Estimated by a model fitted to DFT

3C-SiC (F-43m), In on Si's site next to interstitial O by estimated HSE06 (remark: shallow levels aren't counted) -> transition level ε(-1/0) measured from the VBM 1.15 eV
germanium (Ge), complex of a substitutional Te dopant and a lattice vacancy (Te(Ge)–V(Ge)) by surrogate HSE06 (remark: shallow levels aren't counted) -> transition level ε(-1/0) measured from the VBM 0.23 eV